Machine-learning estimates, not calculations

| crystal | functional | remark | work of separation [J/m²] |
|---|---|---|---|
| orthorhombic PtGe2(110)/hexagonal Lu(10-10) stack | surrogate r2SCAN+rVV10 | - | 3.36 |
| Pt(001) on Ti-ended Ti2AlC(0001) (211 MAX structure) | surrogate r2SCAN+rVV10 | this method has passed no lab check, and failed one on pairs that react | 6.88 |
| cubic ScAl3(100)/orthorhombic MoP2(010) stack | surrogate r2SCAN+rVV10 | - | 1.88 |
| hexagonal Re(0001)/monoclinic TiO(201) stack | surrogate r2SCAN+rVV10 | - | 3.25 |
| cubic Au(110)/hexagonal MoSe2(0001) stack | surrogate r2SCAN+rVV10 | this method failed a lab check: work of separation | 0.91 |
| hexagonal MnSb(10-10)/cubic V3Sb(110) stack | surrogate r2SCAN+rVV10 | - | 3.63 |
| tetragonal IrO2(100)/hexagonal MgB2(10-10) stack | surrogate r2SCAN+rVV10 | - | 4.02 |
| cubic Au(100)/trigonal CaCd2P2(10-11) stack | surrogate r2SCAN+rVV10 | this method failed a lab check: work of separation | 1.39 |
| hexagonal SrAg5(10-10)/cubic CrN(100) stack | surrogate r2SCAN+rVV10 | this method failed a lab check: work of separation | 1.35 |
| cubic Co(111)/hexagonal GaN(10-10) stack | surrogate r2SCAN+rVV10 | this method failed a lab check: work of separation | 2.32 |
| Fm-3m TbTe(100) on P4132 Nb3Al2C(100) | surrogate r2SCAN+rVV10 | - | 1.71 |
| cubic Ag(110)/cubic MgCu2(100) stack | surrogate r2SCAN+rVV10 | - | 2.25 |
| tetragonal Ba2SnO4(001)/cubic ZnRh2O4(100) stack | surrogate r2SCAN+rVV10 | - | 1.7 |
| hexagonal LiPd(10-10)/trigonal CaCd2P2(10-11) stack | surrogate r2SCAN+rVV10 | this method failed a lab check: work of separation | 1.93 |
| cubic PrHg(110)/orthorhombic Pd3S(110) stack | surrogate r2SCAN+rVV10 | - | 3.18 |
| hexagonal BN(0001)/trigonal MgI2(0001) stack | surrogate r2SCAN+rVV10 | - | 0.27 |